Surrogate-model predictions

According to ML-estimated r2SCAN+rVV10, the Cu(001)/CoSi2(111) (fluorite type) interface (remark: this method has passed no lab check, and failed one on pairs that react) has a work of separation (WoS) of 3.3 J/m2.